{"formula": "CdSbTe2I", "sg": "P2_1/m", "xc": "ML-r²SCAN", "predicted least direct gap with spin-orbit coupling [eV]": 1.19}
{"formula": "AcIBrF", "sg": "R3m", "xc": "ML-r2SCAN+rVV10", "predicted least direct gap with spin-orbit coupling [eV]": 3.78}
{"formula": "Ba3GeO5", "sg": "Fmmm", "xc": "ML-HSE", "predicted least direct gap with spin-orbit coupling [eV]": 4.66}
{"formula": "TlNaSnF6", "sg": "P-31m", "xc": "ML-r²SCAN", "predicted least direct gap with spin-orbit coupling [eV]": 4.92}
{"formula": "Rb3La2NdS6", "sg": "C2/m", "xc": "ML-HSE", "remark": "4f levels left out", "predicted least direct gap with spin-orbit coupling [eV]": 3.51}
{"formula": "Ba2La3PaN6", "sg": "P-62c", "xc": "ML-HSE", "predicted least direct gap with spin-orbit coupling [eV]": 1.27}
{"formula": "FeSnF7", "sg": "P4_2/mmc", "xc": "ML-HSE", "predicted least direct gap with spin-orbit coupling [eV]": 5.04}
{"formula": "Ca2BiGaSe5", "sg": "Cmc21", "xc": "ML-HSE", "predicted least direct gap with spin-orbit coupling [eV]": 1.79}
{"formula": "Be2Zn3S5", "sg": "I-4m2", "xc": "ML-HSE", "predicted least direct gap with spin-orbit coupling [eV]": 4.05}
{"formula": "Na2CeAcS4", "sg": "P2/m", "xc": "ML-r2SCAN+rVV10", "predicted least direct gap with spin-orbit coupling [eV]": 0.91}
{"formula": "ZnCdSeTe", "sg": "R3m", "xc": "ML-GW (G0W0 from r2SCAN)", "predicted least direct gap with spin-orbit coupling [eV]": 1.56}
{"formula": "Cs2HgPdCl6", "sg": "I4/mmm", "xc": "ML-HSE", "predicted least direct gap with spin-orbit coupling [eV]": 2.21}